Surrogate-model predictions

{"formula": "cubic MgCu2(111)/cubic BaSnO3(100) interface", "xc": "ML-estimated r2SCAN+rVV10", "remark": "this method failed a lab check: work of separation", "work per unit area to separate the interface into two free surfaces [J/m2]": 2.7}
{"formula": "orthorhombic WTe2(001)/cubic ScPt(110) interface", "xc": "ML-estimated r2SCAN+rVV10", "work per unit area to separate the interface into two free surfaces [J/m2]": 1.2}
{"formula": "cubic GaN(110)/trigonal Tm2O2S(0001) interface", "xc": "ML-estimated r2SCAN+rVV10", "work per unit area to separate the interface into two free surfaces [J/m2]": 1.5}
{"formula": "hexagonal Ti2GaC(0001)/rhombohedral Ga2O3(01-12) interface", "xc": "ML-estimated r2SCAN+rVV10", "remark": "this method failed a lab check: work of separation", "work per unit area to separate the interface into two free surfaces [J/m2]": 4.3}